Output of a DFT surrogate for materials that may not exist (not simulated directly):

Q: What does ML-r2SCAN give for TaTi5Si6 (space group P2/m, no. 10)?
A: The estimated band gap is 0.00 eV.

Task: estimate the ML-r²SCAN+rVV10 with HSE06 band edges result for W5Si3(110) deposited on KPrTe2(10-11), coincidence cell 2 (remark: this method failed a lab check; 4f levels left out).
Answer: n-type SBH 0.47 eV

Q: What does an ML model of the study of a defect (r²SCAN+rVV10, against HSE06's band edges) give for W on Sb's site in BiSb7Te12 (space group C2/m) (remark: further charges may be stable)?
A: The defect formation energy at mid-gap under the most favorable growth conditions is 2.09 eV.

Task: estimate the ML-r²SCAN+rVV10 result for Si0.76Al0.24OxNy glass (N/(N+O) = 0.51) (remark: a learned potential made the glass).
Answer: formation energy per atom -1.96 eV atom⁻¹